Approximate values: calculated results with some random noise added.

This section concerns P for Si in plane 1 (site 5, with 1 Ti and 4 Si as neighbours) at a contact of amorphous Ti0.50Si0.50 on Si, wide sample 6, whose segregation energy with respect to a bulk site in approximate r2SCAN (VASP, unrelaxed, cells: 2) is about -0.6 eV.
If you need the segregation energy with respect to a bulk site for sample 15 of Si0.5Ge0.5 contacted by amorphous Ti0.50(Si,Ge)0.50 with the Si atom at site 1 of plane 2 (adjacent to 2 Ge and 2 Si) replaced by P, approximate HSE06 + spin-orbit coupling gives about -1.0 eV.
The segregation energy with respect to a bulk site for B for Ge in plane 2 (site 3, with 2 Ge and 2 Si as neighbours) at a contact of amorphous Ti0.62(Si,Ge)0.38 on Si0.5Ge0.5, sample 1, according to approximate HSE06 + spin-orbit coupling, is 0.2 eV.
For a system consisting of sample 3 of the Si/amorphous Ti0.33Si0.67 junction with Si replaced by Sb at site 2 of the film (neighbour shell of 3 Ti and 2 Si), the approximate r2SCAN (VASP, relaxed, spin orbit: False) segregation energy with respect to a bulk site is about -1.11 eV.
What does approximate r2SCAN (VASP, relaxed) give for the segregation energy with respect to a bulk site of sample 11 of silicon contacted by amorphous Ti0.50Si0.50 with the Si atom at site 1 of plane 2 (adjacent to 1 Ti and 4 Si) replaced by As? -0.5 eV.
In the approximate r2SCAN (VASP, unrelaxed, k points: 3, spin orbit: False) description of a substitutional antimony dopant at the amorphous-Ti0.50Si0.50-on-Si contact (wide sample 9, atomic layer 1, Si site 2, neighbouring atoms: 1 Ti and 4 Si), the segregation energy with respect to a bulk site is about -0.6 eV.
The approximate r2SCAN (Ansatz, unrelaxed) functional places the segregation energy with respect to a bulk site for the selenium impurity replacing silicon at film site 1, surrounded by 4 Si atoms, in sample 18 of an amorphous Ti0.50Si0.50 contact to silicon at -0.67 eV.
In approximate r2SCAN (VASP, unrelaxed, k points: 4, spin orbit: False), the segregation energy with respect to a bulk site associated with sample 3 of silicon contacted by amorphous Hf0.50Si0.50 with the Si atom at site 2 of plane 1 (adjacent to 3 Hf and 3 Si) replaced by C is -0.60 eV.
In approximate r2SCAN (VASP, unrelaxed), the segregation energy with respect to a bulk site associated with P for Ge in plane 5 (site 3, with 2 Ge and 2 Si as neighbours) at a contact of amorphous Ti0.50(Si,Ge)0.50 on Si0.5Ge0.5, sample 22 is about -0.13 eV.
In approximate r2SCAN (VASP, unrelaxed, k points: 2), the segregation energy with respect to a bulk site associated with sample 2 of the Si/amorphous Ti0.50Si0.50 junction with Si replaced by Ga at site 5 of the film (neighbour shell of 6 Ti and 3 Si) is about -0.4 eV.
